# Estimates from a network trained on simulations for known or invented materials (not simulated directly)

| crystal | method | valence offset (film less substrate) [eV] |
|---|---|---|
| BaZrO<sub>3</sub>(100) on top of perovskite CaSnO<sub>3</sub>(010) | ML-r2SCAN+rVV10 with HSE06 band edges | 0.39 |